amorphous Si0.63Y0.37O0.96N0.57 by ML-r²SCAN+rVV10 (remark: a learned potential made the glass) => density 3.78 g/cm³
amorphous Ca44Zr31Si25 (at.%) by ML-r2SCAN meta-GGA (remark: a learned potential made the glass) => density 3.06 g/cm³
amorphous Al0.57Si0.35Sr0.08O1.36N0.19 by ML-r²SCAN+rVV10 (remark: a learned potential made the glass) => density 3.00 g/cm³
amorphous B2O3–Y2O3–ZrO2–SiO2 (28.9 mol% B2O3, 19.3 mol% Y2O3, 26.7 mol% ZrO2, 25.2 mol% SiO2) by ML-r²SCAN+rVV10 (remark: a learned potential made the glass) => density 3.78 g/cm³
amorphous SrO–SnO2 (71 mol% SrO, 29 mol% SnO2) by ML-r²SCAN+rVV10 (remark: a learned potential made the glass) => density 5.04 g/cm³
amorphous HfO2–La2O3–TiO2 (54.7 mol% HfO2, 24.2 mol% La2O3, 21.1 mol% TiO2) by ML-r²SCAN+rVV10 (remark: a learned potential made the glass) => density 7.24 g/cm³
amorphous Al60P35Si5 by ML-r2SCAN meta-GGA (remark: a learned potential made the glass) => density 3.28 g/cm³
amorphous Si0.5Al0.43B0.07O0.88N0.58 by ML-r²SCAN+rVV10 (remark: a learned potential made the glass) => density 2.85 g/cm³
amorphous Al2O3–TiO2–SrO (60 mol% Al2O3, 32 mol% TiO2, 8 mol% SrO) by ML-r²SCAN+rVV10 (remark: a learned potential made the glass) => density 3.42 g/cm³
amorphous In2O3–GeO2–WO3–SnO2 (42.9 mol% In2O3, 25.7 mol% GeO2, 18.6 mol% WO3, 12.9 mol% SnO2) by ML-r²SCAN+rVV10 (remark: a learned potential made the glass) => density 6.46 g/cm³
amorphous Sr0.81La0.19O0.84N0.17 by ML-r²SCAN+rVV10 (remark: a learned potential made the glass) => density 4.70 g/cm³
amorphous Hf8Ge46Se24S22 (at.%) by ML-r²SCAN+rVV10 (remark: a learned potential made the glass) => density 4.77 g/cm³
amorphous K45Sb9Se16Si30 by ML-r²SCAN+rVV10 (remark: a learned potential made the glass) => density 3.26 g/cm³
amorphous Zr0.45La0.34Hf0.21O1.18N0.44 by ML-r²SCAN+rVV10 (remark: a learned potential made the glass) => density 6.59 g/cm³
amorphous Hf11Ge28Se32S29 (at.%) by ML-r²SCAN+rVV10 (remark: a learned potential made the glass) => density 4.54 g/cm³
amorphous Hf46Fe28Si26 oxide by ML-r²SCAN+rVV10 (remark: a learned potential made the glass) => density 6.45 g/cm³
amorphous Zr67W19Al14 by ML-r2SCAN meta-GGA (remark: a learned potential made the glass) => density 7.97 g/cm³
amorphous ZnO-SnO2-In2O3 (molar ratio 54.5:44.4:1) by ML-r²SCAN+rVV10 (remark: a learned potential made the glass) => density 6.22 g/cm³
amorphous Ta2O5–TiO2–ZrO2 (39.9 mol% Ta2O5, 33.6 mol% TiO2, 26.6 mol% ZrO2) by ML-r²SCAN+rVV10 (remark: a learned potential made the glass) => density 6.57 g/cm³
amorphous Se92Lu8 oxide by ML-r²SCAN+rVV10 (remark: a learned potential made the glass) => density 4.41 g/cm³
amorphous Sb25Ge22Se53 by ML-r²SCAN+rVV10 (remark: a learned potential made the glass) => density 4.99 g/cm³
amorphous Nb56Bi44 oxide by ML-r²SCAN+rVV10 (remark: a learned potential made the glass) => density 6.30 g/cm³
non-crystalline Si0.67Al0.2Ca0.13O1.098N0.448 by ML-r²SCAN+rVV10 (remark: a learned potential made the glass) => density 2.74 g/cm³
amorphous Ge7Se49Te44 by ML-r²SCAN+rVV10 (remark: a learned potential made the glass) => density 5.02 g/cm³